Estimates, from a fitted model

# ML-estimated shear modulus [gigapascals]; ML-estimated room-temperature thermal conductivity [W/(m K)]; ML-estimated bulk modulus K [GPa]; ML-estimated volume per atom V₀ [Å³]
Zn0.74Fe0.18Mg0.08Al1.6Ga0.4O4 = 99 6.6 210 9.70
ZrTaFe = 60 10.2 161 17.05
Fe3Se0.01S0.99 = 46.5 2.94 139 12.44
AsCdPt5 (P4/mmm, No. 123) = 60 22.5 191 16.02
fluorine = 3.52 2.33 4.01 15.15
YB2Si2 = 83 46.5 132 13.63
Ta1.01Mn1.99 = 112 9.6 186 13.33
Hf0.7Pr0.3C0.967 = 134 18.6 188 14.29
BaK0.6Li0.4F3 = 31.8 1.94 57 15.64
CrGe2 = 85 3.87 118 14.39
TiCd2Ge3N6 = 75 6.0 154 12.81
MoNbTa = 68 60 226 17.21
Ti0.9Cr1.98W0.012Mo0.108 = 76 35.6 193 13.75
V2.7Pt1.3 = 95 10.7 236 14.17
CaYSe = 29.4 12.5 53 27.5
K7Br3O2 (I4/mmm, No. 139) = 10.8 1.27 19.4 29.8
Mn2AlN2 = 93 13.7 155 10.31
Yb4Zn2Sn2Ge5 = 34.2 13.8 67 21.8
Tb8Zn11 = 33.0 12.4 65 21.7
cesium metaphosphate = 12.2 1.53 23.6 18.75
HoIr4F15 = 22.7 2.32 48.8 13.05
TaRu2 = 99 16.1 285 15.00
Nb2O = 105 25.0 231 14.04
Ru0.98Co0.02 = 187 89 320 13.57
Rb3ScP2O8 = 36.8 1.81 60 15.00
Cr2Ni0.6Al0.4C = 103 7.1 184 10.55
BaWS3 = 23.3 1.21 51 23.3
V2Cd7 = 34.0 24.6 70 19.65
HoFe4Si8 = 113 7.7 162 13.31
BaH4SeO6 = 13.1 1.12 30.6 12.16
Li2VAsO6 (P2_1/c, No. 14) = 35.9 3.06 54 11.34
Fe2Re = 131 21.9 257 12.33